Machine-learning estimates for materials that may not exist (not calculations)

Compound & Symmetry & Theory & Linear absorption coefficient (direct transitions, 589 nm) [per μm] \\
\hline
RbFeCu2Br8 & I422, tetragonal & ML-r²SCAN shifted to the HSE06 gap & 7.2 \\
GeH15C14N3O & R3m, rhombohedral & ML-r²SCAN+rVV10 shifted to the HSE06 gap & 0.0 \\
Li2HfI6 & P-31m & ML-r²SCAN shifted to the HSE06 gap & 0.0 \\
KBa2As5O15 & Pc, monoclinic & ML-r²SCAN shifted to the HSE06 gap & 0.0 \\
CaAgTeO6 & Pmn21, orthorhombic & ML-r²SCAN shifted to the HSE06 gap & 21.0 \\
C8H12CuAs6O6 & P-1, triclinic & ML-r²SCAN+rVV10 shifted to the HSE06 gap & 0.0 \\
C2H9ClVN3O3S & P-1, triclinic & ML-r²SCAN+rVV10 shifted to the HSE06 gap & 0.0 \\
ScGa3O6 & R-3m & ML-r²SCAN shifted to the HSE06 gap & 0.0 \\
AsN3 & Cm & ML-r²SCAN+rVV10 shifted to the HSE06 gap & 0.0 \\
LiMoSiO4 & Pnma, orthorhombic & ML-r²SCAN+U shifted to the HSE06 gap & 0.0 \\
Na7Ag7Se2Br6O2 & I4/mmm & ML-r²SCAN shifted to the HSE06 gap & 0.5 \\
CsNaPuF6 & P-31c, trigonal & ML-r²SCAN shifted to the HSE06 gap & 0.0 \\